Surrogate-model predictions

1. Fm-3m DyH2(111) on R-3m AgScO2(01-12): ML-estimated r2SCAN+rVV10 (remark: this method failed a lab check: work of separation) ideal work of separation (W$_{sep}$) 1.81 J/m²